Rough figures, taken from calculations and perturbed at random

{"formula": "zircon-type HfSiO4", "sg": "I4_1/amd, #141", "case": "vacancy-assisted diffusion of substitutional S on O sites, neutral", "xc": "approximate HSE06", "remark": "At the highest saddle the closed shell isn't the lowest electronic state", "E_m (3D) [eV]": 4.24}
{"formula": "4H-SiC", "case": "Cl incorporated on the C sublattice next to a Si-on-C antisite defect", "xc": "approximate HSE06", "double donor level (+2/+1) above E_v [eV]": 2.46}
{"formula": "β-Ga2O3", "sg": "C2/m", "case": "In on Ga's site next to interstitial O", "xc": "approximate HSE06", "remark": "the host may rearrange around In_Ga–O_i(+2)", "E_bind (> 0 is attractive) for In(Ga)^{0} + O(i)^{+1} + h⁺ -> (In(Ga)–O(i))^{+2} [eV]": 0.79}
{"formula": "wurtzite AlN", "sg": "P6_3mc, #186", "case": "vacancy-assisted diffusion of substitutional P on N sites, +1 charge state", "xc": "approximate r²SCAN", "migration barrier within the (0 0 1) plane [eV]": 4.38}
{"formula": "α-CaF2", "case": "fluorine divacancy", "xc": "approximate HSE06", "donor level (+1/0) above E_v [eV]": 7.24}
{"formula": "BN", "sg": "F-43m, #216", "case": "boron–nitrogen divacancy", "xc": "approximate HSE06", "remark": "v_B(-3) may not be converged; v_N can rearrange into a lower defect", "E_bind (> 0 is attractive) for Va(B)^{-3} + Va(N)^{+1} -> (Va(B)–Va(N))^{-2} [eV]": 4.35}
{"formula": "β-Si3N4", "case": "Ti incorporated on the Si sublattice next to a vacant N site", "xc": "approximate HSE06", "E_bind (> 0 is attractive) for Ti(Si)^{0} + Va(N)^{+3} -> (Ti(Si)–Va(N))^{+3} [eV]": 0.67}
{"formula": "TiN", "sg": "Fm-3m", "case": "Pt migration by the vacancy mechanism, rock-salt, on Ti's site, paired with a vacancy of Ti", "xc": "approximate r²SCAN", "E_m (3D) [eV]": 3.37}
{"formula": "baddeleyite-type HfO2", "case": "C incorporated on the O sublattice next to Ca incorporated on the Hf sublattice", "xc": "approximate HSE06", "remark": "the host may rearrange around C_O–Ca_Hf(+1)", "double donor level (+2/+1) above E_v [eV]": 3.3}
{"formula": "molybdenite (MoS2)", "sg": "P6_3/mmc, #194", "case": "Ta incorporated on the Mo sublattice next to a vacant Mo site", "xc": "approximate HSE06", "acceptor level (0/−1) above E_v [eV]": -0.3}
{"formula": "zincblende ZnS", "sg": "F-43m, #216", "case": "Ag incorporated on the Zn sublattice next to H at an interstitial site", "xc": "approximate HSE06", "E_bind (> 0 is attractive) for Ag(Zn)^{-1} + H(i)^{+1} -> (Ag(Zn)–H(i))^{0} [eV]": 0.91}
{"formula": "diamond cubic Si", "sg": "Fd-3m", "case": "B on Si's site next to Se on Si's site", "xc": "approximate HSE06", "donor level (+1/0) above E_v [eV]": 0.92}
{"formula": "zinc-blende SiGe", "sg": "F-43m", "case": "B on Si's site next to interstitial H, an ordered alloy", "xc": "approximate HSE06", "remark": "B_Si–H_i(0) can rearrange into a lower defect; B_Si(-1) can rearrange into a lower defect", "E_bind (> 0 is attractive) for E_F at the VBM [eV]": 1.16}
{"formula": "bixbyite Sc2O3", "sg": "Ia-3, #206", "case": "Zr interstitial migration, +2 charge state", "xc": "approximate r²SCAN", "E_m (3D) [eV]": 1.65}
{"formula": "Au", "sg": "Fm-3m", "case": "Cu migration by the vacancy mechanism, fcc, on Au's site, paired with a vacancy of Au", "xc": "approximate r²SCAN", "E_m (3D) [eV]": 1.37}
{"formula": "hexagonal GaN", "case": "Al incorporated on the Ga sublattice next to a native N interstitial", "xc": "approximate HSE06", "acceptor level (0/−1) above E_v [eV]": 2.42}
{"formula": "C", "sg": "Fd-3m, #227", "case": "substitutional B next to substitutional Si", "xc": "approximate HSE06", "E_bind (> 0 is attractive) for neutral defects [eV]": 0.56}
{"formula": "In2O3", "sg": "Ia-3", "case": "Mn migration by the interstitial mechanism, bixbyite, charge +3, unpaired electrons: 4", "xc": "approximate HSE06", "remark": "r2SCAN's barrier changed by +0.40 eV from the smaller supercell to the larger, so it may not be converged in the cell's size", "E_m (3D) [eV]": 0.65}
{"formula": "zincblende GaAs", "sg": "F-43m, #216", "case": "Zn interstitial migration, neutral", "xc": "approximate r²SCAN", "E_m (3D) [eV]": 1.31}
{"formula": "monoclinic ZrO2", "sg": "P2_1/c, #14", "case": "Ge incorporated on the Zr sublattice next to a native O interstitial", "xc": "approximate HSE06", "transition level (0/−2) above E_v [eV]": 2.73}
{"formula": "Y2O3", "sg": "Ia-3", "case": "N migration by the interstitial mechanism, bixbyite, charge -3", "xc": "approximate r²SCAN", "remark": "In r2SCAN a form with the displaced host atom further from the guest, or the host further rearranged, lies up to 0.3 eV below the lowest compact form", "E_m (3D) [eV]": 2.37}
{"formula": "zincblende ZnSe", "sg": "F-43m, #216", "case": "Mg interstitial migration, +2 charge state", "xc": "approximate r²SCAN", "E_m (3D) [eV]": 0.73}
{"formula": "tetragonal SnO", "sg": "P4/nmm, #129", "case": "Na interstitial migration, +1 charge state", "xc": "approximate r²SCAN", "migration barrier within the (0 0 1) plane [eV]": 0.21}
{"formula": "low quartz (SiO2)", "case": "C incorporated on the O sublattice next to Ga incorporated on the Si sublattice", "xc": "approximate HSE06", "remark": "C_O–Ga_Si(+3) can rearrange into a lower defect; C_O–Ga_Si(+3) may not be converged; C_O–Ga_Si can rearrange into a lower defect; the host may rearrange around C_O–Ga_Si(+3)", "E_bind (> 0 is attractive) for C(O)^{+2} + Ga(Si)^{+1} -> (C(O)–Ga(Si))^{+3} [eV]": 6.39}
{"formula": "antiferrodistortive SrTiO3", "case": "Al incorporated on the Ti sublattice next to La incorporated on the Sr sublattice", "xc": "approximate HSE06", "remark": "sensitive to the host's soft mode; the perfect host can distort, which the reference lacks", "E_bind (> 0 is attractive) for Al(Ti)^{-1} + La(Sr)^{+1} -> (Al(Ti)–La(Sr))^{0} [eV]": -0.2}
{"formula": "AlAs", "sg": "F-43m", "case": "Cu migration by the interstitial mechanism, zinc-blende, charge +1", "xc": "approximate r²SCAN", "E_m (3D) [eV]": 0.72}
{"formula": "rhombohedral LaAlO3", "sg": "R-3c", "case": "Hf on Al's site next to a vacancy of O", "xc": "approximate HSE06", "E_bind (> 0 is attractive) for Hf(Al)^{+1} + Va(O)^{+2} -> (Hf(Al)–Va(O))^{+3} [eV]": -0.94}
{"formula": "rocksalt ZrN", "sg": "Fm-3m, #225", "case": "vacancy-assisted diffusion of substitutional Zn on Zr sites", "xc": "approximate r²SCAN", "remark": "The lowest form has the vacancy as far from the guest as the definition allows, so they may repel, and be kept together only by the definition", "E_m (3D) [eV]": 3.35}
{"formula": "α-quartz GeO2", "sg": "P3_121, #152", "case": "Al incorporated on the Ge sublattice", "xc": "approximate HSE06", "acceptor level (0/−1) above E_v [eV]": 1.51}
{"formula": "α-Al2O3", "case": "La incorporated on the Al sublattice next to Ti incorporated on the Al sublattice", "xc": "approximate HSE06", "triple donor level (+3/+2) above E_v [eV]": 0.29}
{"formula": "cubic BAs", "sg": "F-43m, #216", "case": "As-on-B antisite defect next to H at an interstitial site", "xc": "approximate HSE06", "E_bind (> 0 is attractive) for As(B)^{+1} + H(i)^{-1} -> (As(B)–H(i))^{0} [eV]": 1.14}
{"formula": "zinc-blende GaP", "sg": "F-43m", "case": "N on P's site", "xc": "approximate HSE06", "remark": "at or just beyond a band edge in HSE06", "acceptor level (0/−1) above E_v [eV]": 1.98}